Surrogate-model predictions

Within ML-r²SCAN+rVV10, Pm-3m TiIr3(100) on Pnma LaGaO3(100) (remark: this method failed a lab check: work of separation) is found to have a work of separation of 2.43 J m⁻².